Rough figures, taken from calculations and perturbed at random

| compound | space group | system | method | remark | result |
|---|---|---|---|---|---|
| rutile SnO<sub>2</sub> | - | Ta<sub>Sn</sub>-H<sub>i</sub> associate | approximate HSE | - | binding energy (> 0 is attractive) for neutral pair from neutral constituents -0.84 eV |
| hexagonal La2O3 | P-3m1 | Hf on La's site | approximate HSE | - | (+1/−1) defect level above the top of the valence band 4.49 eV |
| orthorhombic hafnium oxide (HfO<sub>2</sub>) | Pca2<sub>1</sub>, #29 | C<sub>O</sub>-Sr<sub>Hf</sub> associate | approximate HSE | - | (0/−1) defect level below the bottom of the conduction band 2.82 eV |
| 4H-SiC | P63mc | Mg on Si's site next to interstitial F | approximate HSE | - | (−1/−3) defect level below the bottom of the conduction band 1.05 eV |
| zinc-blende CdTe | F-43m | Ga on Cd's site next to In on Cd's site | approximate HSE | - | binding energy (> 0 is attractive) for Fermi energy at the conduction band edge -0.41 eV |
| Ge-I | - | S<sub>Ge</sub>-V<sub>Ge</sub> associate | approximate HSE | - | binding energy (> 0 is attractive) for S<sub>Ge</sub><sup>+1</sup> + V<sub>Ge</sub><sup>-1</sup> -> (S<sub>Ge</sub>–V<sub>Ge</sub>)<sup>0</sup> 2.19 eV |
| w-AlN | - | Y<sub>Al</sub>-N<sub>i</sub> associate | approximate HSE | - | (−1/−3) defect level above the top of the valence band 5.03 eV |
| B3 AlAs | - | V<sub>As</sub>-H<sub>i</sub> associate | approximate HSE | - | binding energy (> 0 is attractive) for Fermi energy at mid-gap 2.03 eV |
| cubic diamond (C) | - | S<sub>C</sub>-V<sub>C</sub> associate | approximate HSE | - | (−1/−2) defect level above the top of the valence band 4.02 eV |
| alpha-quartz GeO<sub>2</sub> | P3<sub>1</sub>21, #152 | Al<sub>Ge</sub>-H<sub>i</sub> associate | approximate HSE | the host may rearrange around Al_Ge–H_i(-2); at or just beyond a band edge in HSE06 | (0/−2) defect level above the top of the valence band 5.15 eV |
| α-quartz SiO<sub>2</sub> | - | Ga<sub>Si</sub>-Cu<sub>i</sub> associate | approximate HSE | the host may rearrange around Ga_Si–Cu_i(-2); the host may rearrange around Cu_i(-1) | binding energy (> 0 is attractive) for Fermi energy at the conduction band edge -0.04 eV |
| fluorite-type CoSi<sub>2</sub> | - | vacancy-mediated phosphorus diffusion on the silicon sublattice | approximate r²SCAN | - | E<sub>mig</sub> for 3D diffusion 2.84 eV |
| GaN | P63mc | S migration by the interstitial mechanism, wurtzite, charge 0 | approximate r²SCAN | - | E<sub>m</sub> in the (0 0 1) plane 1.41 eV |
| cubic Y<sub>2</sub>O<sub>3</sub> | - | V<sub>O</sub> defect | approximate HSE | - | (0/−1) defect level above the top of the valence band 5.79 eV |
| sapphire (Al<sub>2</sub>O<sub>3</sub>) | - | F<sub>O</sub>-V<sub>Al</sub> associate | approximate HSE | the host may rearrange around F_O–v_Al(+2); the host may rearrange around v_Al(+1); v_Al can rearrange into a lower defect | binding energy (> 0 is attractive) for F<sub>O</sub><sup>+1</sup> + V<sub>Al</sub><sup>+1</sup> -> (F<sub>O</sub>–V<sub>Al</sub>)<sup>+2</sup> 0.86 eV |
| beta-Ga<sub>2</sub>O<sub>3</sub> | - | N<sub>O</sub>-V<sub>Ga</sub> associate | approximate HSE | N_O–v_Ga can rearrange into a lower defect; v_Ga can rearrange into a lower defect | binding energy (> 0 is attractive) for N<sub>O</sub><sup>0</sup> + V<sub>Ga</sub><sup>-3</sup> -> (N<sub>O</sub>–V<sub>Ga</sub>)<sup>-3</sup> -0.2 eV |
| diamond cubic Si | Fd-3m | As on Si's site next to C on Si's site | approximate HSE | - | (0/−1) defect level above the top of the valence band 1.02 eV |
| h-BN | P6<sub>3</sub>/mmc, #194 | Mg<sub>B</sub>-V<sub>B</sub> associate | approximate HSE | Mg_B–v_B(+1) can rearrange into a lower defect; Mg_B–v_B(0) can rearrange into a lower defect; Mg_B–v_B(0) has rearranged away from the named sites; Mg_B–v_B can rearrange into a lower defect | (+1/0) defect level above the top of the valence band 1.08 eV |
| rutile TiO<sub>2</sub> | - | Al<sub>Ti</sub>-F<sub>O</sub> associate | approximate HSE | sensitive to the host's soft mode | (+1/0) defect level below the bottom of the conduction band 3.32 eV |
| orthorhombic Si<sub>2</sub>N<sub>2</sub>O | Cmc2<sub>1</sub>, #36 | N<sub>O</sub>-H<sub>i</sub> associate | approximate HSE | - | binding energy (> 0 is attractive) for N<sub>O</sub><sup>-1</sup> + H<sub>i</sub><sup>-1</sup> -> (N<sub>O</sub>–H<sub>i</sub>)<sup>-2</sup> -0.41 eV |
| wurtzite ZnO | P6<sub>3</sub>mc, #186 | Ag<sub>Zn</sub>-N<sub>O</sub> associate | approximate HSE | - | binding energy (> 0 is attractive) for Fermi energy at the conduction band edge -0.27 eV |
| baddeleyite (ZrO<sub>2</sub>) | - | Nb<sub>Zr</sub>-Sr<sub>Zr</sub> associate | approximate HSE | - | binding energy (> 0 is attractive) for Nb<sub>Zr</sub><sup>+1</sup> + Sr<sub>Zr</sub><sup>-2</sup> -> (Nb<sub>Zr</sub>–Sr<sub>Zr</sub>)<sup>-1</sup> 0.11 eV |
| β-Si<sub>3</sub>N<sub>4</sub> | P6<sub>3</sub>/m, #176 | Ge<sub>Si</sub>-O<sub>N</sub> associate | approximate HSE | - | (+1/−1) defect level below the bottom of the conduction band 3.04 eV |
| rock-salt MgO | - | Al<sub>Mg</sub>-H<sub>i</sub> associate | approximate HSE | - | binding energy (> 0 is attractive) for Al<sub>Mg</sub><sup>+1</sup> + H<sub>i</sub><sup>-1</sup> -> (Al<sub>Mg</sub>–H<sub>i</sub>)<sup>0</sup> 0.69 eV |